Machine-learning estimates, not calculations

According to ML-predicted r2SCAN+rVV10, Cu(001) deposited on TaN(10−11) (ε-TaN type) (remark: this method has passed no lab check, and failed one on pairs that react) has a work of separation of 2.8 J/m².
According to ML-predicted r2SCAN+rVV10, Pm-3m MgPd(111) on Pm-3m PrMg(100) has a work of separation of 2.6 J/m².
According to ML-predicted r2SCAN+rVV10, MoSi₂(101) on a Co₂B(101) substrate has a work of separation of 4 J/m².
According to ML-predicted r2SCAN+rVV10, CuInS₂(110) on a Si(100) substrate has a work of separation of 1.7 J/m².
At the ML-predicted r2SCAN+rVV10 level, MnPt(110) on a CaGa₄O₇(100) substrate (remark: this method failed a lab check: work of separation) shows a work of separation of 1.9 J/m².
According to ML-predicted r2SCAN+rVV10, Fm-3m LuS(100) on I41/a SrWO4(001) (remark: this method failed a lab check: work of separation) has a work of separation of 1.4 J/m².
At the ML-predicted r2SCAN+rVV10 level, I-42d CuBS2(103) on P41212 SiO2(101) shows a work of separation of 2 J/m².
At the ML-predicted r2SCAN+rVV10 level, MgO₂H₂(0001) on a LaN(100) substrate shows a work of separation of 1 J/m².
At the ML-predicted r2SCAN+rVV10 level, Pm-3m ScRh3(100) on I4/mcm RbN3(001) (remark: this method failed a lab check: work of separation) shows a work of separation of 1.2 J/m².
According to ML-predicted r2SCAN+rVV10, NdHg(100) on a Th(100) substrate has a work of separation of 2.1 J/m².
According to ML-predicted r2SCAN+rVV10, NdPt₂(110) on a CdTe(110) substrate (remark: this method failed a lab check: work of separation) has a work of separation of 1.4 J/m².
According to ML-predicted r2SCAN+rVV10, ZnTe(110) on an InF₃(10-14) substrate has a work of separation of 0.8 J/m².
According to ML-predicted r2SCAN+rVV10, P6/mmm TaB2(10-11) on Fm-3m ZrB12(110) has a work of separation of 3 J/m².
At the ML-predicted r2SCAN+rVV10 level, Nb₂AlC(0001) on a Cr₃C₂(101) substrate shows a work of separation of 5 J/m².
According to ML-predicted r2SCAN+rVV10, TaC(100) on a Zr₂Se(100) substrate has a work of separation of 1.4 J/m².
At the ML-predicted r2SCAN+rVV10 level, Fd-3m YNi2(100) on F-43m GaAs(100) (remark: this method failed a lab check: work of separation) shows a work of separation of 2.6 J/m².